ML-r²SCAN with hybrid band edges gives 1L WSe2 covered by a-Si0.9In0.1O1.95 (remark: a learned potential made the glass; this method failed a lab check) a barrier height for electrons going from WSe2 to Si0.9In0.1O1.95 of 1.25 eV.

ML-r2SCAN predicts that Rb13Co2 (space group P-1) has a bulk modulus K of 8.0 GPa.

ML-r²SCAN, quasi-harmonic to first order predicts that Ce4Ni4Si7 (space group I4/mmm) has an α_V/3 at 300 K (r2SCAN) of 10.9 ppm/K.

ML-r2SCAN gives iridium in molybdenum at 450 K a grain-boundary segregation free energy ΔG_seg of -1.31 eV.